Predictions of a model fitted to DFT for real and hypothetical materials:

Formula  Functional  Remark  Mass density (ρ) [g/cm³]
glassy Al–W–Hf–O–N (30.9 at.% Al, 7.3 at.% W, 2.4 at.% Hf, 32.1 at.% O and 27.3 at.% N)  ML-r²SCAN+rVV10  a learned potential made the glass  4.95
melt-quenched amorphous CoHfB (atomic ratio Co:Hf:B = 92:3:5)  ML-r²SCAN  a learned potential made the glass  9.13
glassy Ta–Al–Ti–O (24.9 at.% Ta, 2.4 at.% Al, 2.4 at.% Ti and 70.4 at.% O)  ML-r²SCAN+rVV10  a learned potential made the glass  7.01
amorphous Hf94Al6 oxynitride with 45% N  ML-r²SCAN+rVV10  a learned potential made the glass  9.78
amorphous Ge27In26S47  ML-r²SCAN+rVV10  a learned potential made the glass  4.50
amorphous As4S96  ML-r²SCAN+rVV10  a learned potential made the glass  2.11
amorphous Hf92Si4Zr4 oxide  ML-r²SCAN+rVV10  a learned potential made the glass  9.09
amorphous Se40P34In17Ge9 oxide  ML-r²SCAN+rVV10  a learned potential made the glass  3.96
glassy Si–Lu–Mg–O (19.9 at.% Si, 12.5 at.% Lu, 4.4 at.% Mg and 63.1 at.% O)  ML-r²SCAN+rVV10  a learned potential made the glass  4.84
glassy Si–Sc–O–N (33 at.% Si, 5.4 at.% Sc, 37 at.% O and 24.7 at.% N)  ML-r²SCAN+rVV10  a learned potential made the glass  2.80
amorphous As20Te67Se13  ML-r²SCAN+rVV10  a learned potential made the glass  5.42
amorphous Ba27Al26Hf25Lu22 oxynitride with 35% N  ML-r²SCAN+rVV10  a learned potential made the glass  6.80
glassy Sn–Al–Ge–In–O (17 at.% Sn, 6.7 at.% Al, 6.4 at.% Ge, 5.3 at.% In and 64.7 at.% O)  ML-r²SCAN+rVV10  a learned potential made the glass  5.78
glassy Al–In–Sn–Zn–O (19.8 at.% Al, 13.9 at.% In, 4 at.% Sn, 2 at.% Zn and 60.4 at.% O)  ML-r²SCAN+rVV10  a learned potential made the glass  5.10
amorphous Ge20As18Se37Te25  ML-r²SCAN+rVV10  a learned potential made the glass  4.71
glassy SbSe (atomic ratio Sb:Se = 55:45)  ML-r²SCAN+rVV10  a learned potential made the glass  5.54